Estimates for ideal, clean interfaces

According to estimated r2SCAN+rVV10, I-42d copper gallium diselenide (101) covered by P63/mmc tungsten disulfide (0001) has an interface separation energy of 0.22 J m⁻².

At the estimated r2SCAN+rVV10 level, platinum(111) on a pentatungsten trisilicide (101) (W5Si3 structure) substrate (remark: this method has passed no lab check, and failed one on pairs that react) shows a work of interfacial separation per unit area of 4.77 J m⁻².

At the estimated r2SCAN+rVV10 level, Pm-3m Sc3InN(110) covered by Fd-3m TiW(110) [bcc (110)] shows an interface separation energy of 2.63 J m⁻².

At the estimated r2SCAN+rVV10 level, Pm-3m ErMg(111) covered by C2/m Ta2Te3(20-1) shows an interface separation energy of 1.73 J m⁻².